Fe (110)/Al-terminated Ta2AlC (0001) interface
functional: ML-r2SCAN+rVV10
remark: this method failed a lab check
interfacial work of separation: 4.11 J/m^2